Values estimated by a neural network for known or invented materials

We ran ML-r2SCAN meta-GGA on the monoclinic Pb4Ni3Rh(210) surface in P21/m, no. 11 and found that its work function is 4.1 eV.
We ran ML-HSE06 + SOC on Zn0.75Cd0.25S0.5Te0.5/indium phosphide (substrate: GaAs(110)) (remark: this method failed a lab check) and found that its Ec(InP) - Ec(Zn0.75Cd0.25S0.5Te0.5) is -0.4 eV.
When monoclinic MnNiLa2O6 in P21/c, no. 14 is calculated with ML-r2SCAN+U, the bulk elastic modulus is 173 GPa.
We ran ML-r2SCAN+rVV10 on hexagonal Ti5LiSb3 in P63/mcm, no. 193 and found that its predicted electronic band gap is 0.0 eV.